# Approximate values from a learned model for materials that may not exist (not first-principles results)

We ran ML-r2SCAN with HSE06 band edges on Pt on Be's site in BePtBr6 [P-1] (remark: further charges may be stable) and found that its E(0/1-) - E_VBM is 1.83 eV. We ran ML-r2SCAN+rVV10 with HSE06 band edges on an Ag-on-Mg antisite (Ag_Mg) in Ag2MgSe4Si [#121] (remark: further charges may be stable) and found that its E(0/1-) - E_VBM is 0.34 eV. We ran ML-PBE0 on Nb on Hf's site in HfO2 [P21/c] (remark: further charges may be stable) and found that its E(0/1-) - E_VBM is 4.67 eV. When a K vacancy (V_K) in K2Se3Sn [#2] is calculated with ML-r2SCAN+rVV10 with HSE06 band edges (remark: further charges may be stable), the E(0/1-) - E_VBM is 0.88 eV.